Crystal & Space group & Functional & Result \\
\hline
Cr4SnGeN2 & P-6m2 & ML-DFT (r2SCAN) & L* 77.0 \\
LiCr(CO3)2 & R-3 & ML-DFT (r2SCAN) & net magnetization 0.331 μ_B/atom \\
SrNiF4 & I4/mcm & ML-r2SCAN shifted to the HSE06 gap & ν_d 76 \\
CaEuH2Cl2 & Fdd2 & ML-r2SCAN shifted to the HSE06 gap & predicted offset of the absorption onset above the band gap 0.079 eV \\